Estimates from a network trained on simulations (not calculations).

compound & space group & system & theory & remark & result \\
\hline
a-(SrO)$_{0.72}$(ZrO$_2$)$_{0.28}$ & - & - & ML-r²SCAN+rVV10 & a learned potential made the glass & mass density 4.64 g cm⁻³ \\
NdAlBi$_2$ & P6/mmm & - & ML-HSE06 & 4f levels left out & predicted E$_{gap}$ 0.00 eV \\
Sr$_3$AlAs$_2$P & Cmce & (001) slab & ML-r²SCAN+rVV10 & - & E$_{vac}$ − E$_{VBM}$ 3.46 eV \\
PtGeTe & Pca2$_1$ & - & ML-HSE06 & - & electronic dielectric constant 22.1 \\